According to ML-DFT-r2SCAN, La2Ni2Si (Immm) has an estimated Eg of 0.00 eV.